Estimated by a model fitted to DFT

Crystal  Functional  Remark  Result
Pb (001) bonded to TiSi-ended Ti5Si3 (10−11)  ML-estimated r2SCAN+rVV10  this method has passed no lab check, and failed one on pairs that react  ideal work of separation (W_sep) 1.69 J/m2
Immm Na2PtO2(011) on I4/mcm TlInSe2(100)  ML-estimated r2SCAN+rVV10  -  separation work 0.44 J/m2
R-3m PdCoO2(01-15) on P42/mnm TiO2(100)  ML-estimated r2SCAN+rVV10  this method failed a lab check: work of separation  separation work 1.26 J/m2
fcc Th (111)/cubic BAs (110) interface  ML-estimated r2SCAN+rVV10  this method failed a lab check: work of separation  separation work 2.83 J/m2
pyrite-type PdSb2 (100)/cubic CaO (100) interface  ML-estimated r2SCAN+rVV10  this method failed a lab check: work of separation  separation work 0.54 J/m2
P-31m Ta2N(11-2-1) on I4/mmm SrGa4(103)  ML-estimated r2SCAN+rVV10  -  separation work 2.23 J/m2
P6/mmm YSi2(10-10) on F-43m ScAuSn(100)  ML-estimated r2SCAN+rVV10  this method failed a lab check: work of separation  separation work 1.9 J/m2
fcc Co (100)/tetragonal CuAl2 (101) interface  ML-estimated r2SCAN+rVV10  -  separation work 3.67 J/m2
cubic ZrRu (100)/tetragonal PtS (001) interface  ML-estimated r2SCAN+rVV10  this method failed a lab check: work of separation  separation work 4.05 J/m2
B2 ErMg (111)/tetragonal CoSn2 (100) interface  ML-estimated r2SCAN+rVV10  -  separation work 2.66 J/m2
hexagonal Zn (0001)/δ-Ni2Si (101) interface  ML-estimated r2SCAN+rVV10  -  separation work 2.51 J/m2
tetragonal CoPt (001)/tetragonal BaMoO4 (112) interface  ML-estimated r2SCAN+rVV10  this method failed a lab check: work of separation  separation work 1.09 J/m2
cubic LaRu2 (100)/hexagonal Re (0001) interface  ML-estimated r2SCAN+rVV10  -  separation work 3.84 J/m2
tetragonal ZnGeAs2 (100)/tetragonal Si3Ge (110) [diamond structure (100)] interface  ML-estimated r2SCAN+rVV10  -  separation work 2.89 J/m2
Fm-3m ScSe(100) on F-43m GaP(100)  ML-estimated r2SCAN+rVV10  this method failed a lab check: work of separation  separation work 1.24 J/m2
cubic NiAl (110)/fcc Ni (111) interface  ML-estimated r2SCAN+rVV10  -  separation work 4.08 J/m2